Machine-learning estimates, not calculations

diamond cubic silicon (Fd-3m), Pt on a lattice site complexed with a Cl interstitial (Pt_Si–Cl_i) by estimated DFT-HSE06 => binding energy Eb (positive = bound) for neutral defects 1.46 eV
α-quartz silica (P3_221), O vacancy complexed with a Li interstitial (V_O–Li_i) by estimated DFT-HSE06 => binding energy Eb (positive = bound) for neutral defects 1.42 eV
CaF2 (Fm-3m), C on Ca's site next to a vacancy of F by ML-estimated DFT-HSE06 => binding energy Eb (positive = bound) for C_Ca•• + V_F• -> (C_Ca-V_F)••• -0.23 eV
4H-silicon carbide, Br on the C site complexed with a H interstitial (Br_C–H_i) by ML-estimated DFT-HSE06 => binding energy Eb (positive = bound) for Br_C× + H_i′ -> (Br_C-H_i)′ 0.85 eV
bixbyite indium oxide, In-vacancy-assisted migration of In-site W, q = -2 by ML-estimated DFT-r2SCAN => migration barrier 3.08 eV
wurtzite GaN (P63mc), Mn on Ga's site next to N on Ga's site by ML-estimated DFT-HSE06 (remark: shallow levels aren't counted) => (-/2-) charge transition level above the VBM 3.03 eV
monoclinic ZrO2 (P21/c), B on Zr's site next to interstitial Ni by ML-estimated DFT-HSE06 => binding energy Eb (positive = bound) for B_Zr′ + Ni_i× -> (B_Zr-Ni_i)′ 1.5 eV
cubic diamond (carbon), Cl on a lattice site complexed with Si on a lattice site (Cl_C–Si_C) by estimated DFT-HSE06 (remark: shallow levels aren't counted) => (0/-) charge transition level below the CBM 1.02 eV
sinoite (disilicon dinitride oxide), S on the N site complexed with Se on the N site (S_N–Se_N) by estimated DFT-HSE06 => binding energy Eb (positive = bound) for neutral defects 1.89 eV
wurtzite aluminum nitride (P6_3mc), Lu on the Al site complexed with a N self-interstitial (Lu_Al–N_i) by estimated DFT-HSE06 => binding energy Eb (positive = bound) for Fermi level at the valence band maximum 0.14 eV
ZrSiO4 (I41/amd), Sb migration by the interstitial mechanism, zircon-type, charge +1 by estimated DFT-r2SCAN => migration barrier 0.49 eV
diamond-cubic germanium, Al on a lattice site complexed with a Cr interstitial (Al_Ge–Cr_i) by ML-predicted DFT-HSE06 => binding energy Eb (positive = bound) for Al_Ge′ + Cr_i•• -> (Al_Ge-Cr_i)• 0.88 eV
anatase titanium dioxide, migration of the Ru interstitial, q = +1 by ML-DFT-r2SCAN => migration barrier 1.29 eV
zincblende zinc sulfide, Na on the Zn site complexed with Si on the Zn site (Na_Zn–Si_Zn) by estimated DFT-HSE06 (remark: shallow levels aren't counted) => (+/-) charge transition level below the CBM 0.54 eV
monoclinic hafnium oxide (P2_1/c), Lu on the Hf site complexed with a C interstitial (Lu_Hf–C_i) by surrogate DFT-HSE06 => binding energy Eb (positive = bound) for Lu_Hf′ + C_i′′ -> (Lu_Hf-C_i)′′′ -0.2 eV
ceria (CeO2) (Fm-3m), Mg on the Ce site complexed with a vanadium interstitial by surrogate DFT-HSE06 (remark: shallow levels aren't counted) => (3+/2+) charge transition level above the VBM 0.41 eV
ZB indium phosphide, B on the In site complexed with F on the P site (B_In–F_P) by ML-DFT-HSE06 => binding energy Eb (positive = bound) for neutral defects 0.7 eV
hexagonal boron nitride, migration of the Ru interstitial, q = 0 by ML-estimated DFT-r2SCAN => migration barrier 0.31 eV
cubic yttrium oxide, Al on the Y site complexed with Be on the Y site (Al_Y–Be_Y) by ML-DFT-HSE06 (remark: shallow levels aren't counted) => (+/0) charge transition level below the CBM 4.31 eV
hexagonal lanthanum oxide (P-3m1), Te on the O site complexed with Y on the La site (Te_O–Y_La) by ML-estimated DFT-HSE06 => binding energy Eb (positive = bound) for Fermi level at the conduction band minimum 0.34 eV
zincblende aluminum arsenide, C on the Al site complexed with Zr on the Al site (C_Al–Zr_Al) by surrogate DFT-HSE06 => binding energy Eb (positive = bound) for neutral defects 1.15 eV
CuAu-I ordered InGaAs2 (P-4m2), N on the As site complexed with Ta on the Ga site (N_As–Ta_Ga), atomically ordered alloy by ML-predicted DFT-HSE06 => binding energy Eb (positive = bound) for Fermi level at the valence band maximum 0.01 eV
zinc-blende ZnSe (F-43m), Ti on Zn's site next to interstitial Cl by ML-estimated DFT-HSE06 => binding energy Eb (positive = bound) for Ti_Zn• + Cl_i′ -> (Ti_Zn-Cl_i)× 0.79 eV
sapphire (alumina), Hf on the Al site complexed with Sn on the Al site (Hf_Al–Sn_Al) by ML-predicted DFT-HSE06 => binding energy Eb (positive = bound) for Fermi level at the conduction band minimum 1.09 eV
zincblende SiGe, P on the Si site complexed with S on the Ge site (P_Si–S_Ge), atomically ordered alloy by ML-estimated DFT-HSE06 => binding energy Eb (positive = bound) for P_Si• + S_Ge× -> (P_Si-S_Ge)• 1.02 eV
rhombohedral yttrium oxyfluoride, migration of the Na interstitial, q = +1 by surrogate DFT-r2SCAN => migration barrier 1.91 eV
MgO (Fm-3m), Ga on Mg's site next to Sc on Mg's site by ML-predicted DFT-HSE06 => binding energy Eb (positive = bound) for neutral defects 1.5 eV
β-gallium oxide (C2/m), Zn on the Ga site complexed with a Cl interstitial (Zn_Ga–Cl_i) by ML-predicted DFT-HSE06 (remark: shallow levels aren't counted) => (-/2-) charge transition level above the VBM 4.03 eV
zircon-type hafnium silicate, S on the O site complexed with Ti on the Hf site (S_O–Ti_Hf) by ML-DFT-HSE06 (remark: shallow levels aren't counted) => (-/2-) charge transition level below the CBM 1.11 eV
wurtzite zinc oxide (P6_3mc), Ga on the Zn site complexed with Zr on the Zn site (Ga_Zn–Zr_Zn) by ML-predicted DFT-HSE06 => binding energy Eb (positive = bound) for Ga_Zn• + Zr_Zn•• -> (Ga_Zn-Zr_Zn)••• -0.87 eV
rutile tin dioxide, Al on the Sn site complexed with C on the O site (Al_Sn–C_O) by ML-predicted DFT-HSE06 (remark: shallow levels aren't counted) => (3+/+) charge transition level above the VBM 2.03 eV
zincblende zinc telluride, migration of the Ga interstitial, q = 0 by estimated DFT-r2SCAN => migration barrier 0.97 eV